At the ML-r²SCAN level, the (21-32) face of AgPd6Ta [P6/mmm, no. 191] shows a specific surface energy of 1.7 J/m2.
According to ML-r2SCAN+rVV10, a-ITZO (Sn:Zn:In = 83:10:7) (remark: a learned potential made the glass) has a density of 6.5 g cm⁻³.